Surrogate-model predictions

{"formula": "P-421m BaS3(101) on P-3m1 Pr2O2Se(0001)", "xc": "ML-predicted r2SCAN+rVV10", "work of separation [J/m²]": 0.8}